A fitted model's guesses for possibly hypothetical materials:

Task: estimate the ML-r²SCAN result for La2DyAlS6 [No. 14].
Answer: mean longitudinal polar phonon 37.6 meV